Predictions of a model fitted to DFT for real and hypothetical materials

| Formula | Symmetry | System | Method | Remark | Result |
|---|---|---|---|---|---|
| HfGe2(021)/MgCl2(0001) stack | - | - | ML-r2SCAN+rVV10 with HSE06 band edges | this method failed a lab check | Schottky barrier to the conduction band 2.62 eV |
| Hg0.25Zn0.75S0.1875Se0.8125/AlxGa1−xAs (x = 0.9375) interface on GaAs(110) | - | - | ML-HSE06 + spin-orbit coupling | this method failed a lab check | conduction-band edge of Al0.9375Ga0.0625As above that of Hg0.25Zn0.75S0.1875Se0.8125 0.66 eV |
| Cr2Fe2Co3GeO12 | Pnma, orthorhombic | - | ML-r2SCAN+U and HSE06 | - | static dielectric constant κ 12.3 |
| ZnAlON | Pmc2_1, orthorhombic | Si on the Al site (Si_{Al}) | ML-HSE06 | further charges may be stable | (0/+1) defect level above the top of the valence band 3.44 eV |
| spinel CdSc2S4 | - | - | ML-r2SCAN and PBEsol+U | - | electronic part of the relative permittivity (ε_el) 7.14 |
| amorphous HfO2 covered by MgSr | - | - | ML-r2SCAN | a learned potential made the glass; this method failed a lab check | effective work function of the metal on the dielectric 3.20 eV |
| NaNbO3/LaGa0.5Sc0.5O3 on PrScO3(001) | - | - | an ML model of a dielectric-dependent hybrid + spin-orbit coupling | this method failed a lab check | conduction-band edge of LaGa0.5Sc0.5O3 above that of NaNbO3 3.18 eV |
| InGaSb2 with an amorphous Al0.8Si0.2O0.97N0.42 overlayer | - | - | ML-r2SCAN with hybrid band edges | a learned potential made the glass; this method failed a lab check | conduction-band edge of Al0.8Si0.2O0.97N0.42 above that of InGaSb2 3.00 eV |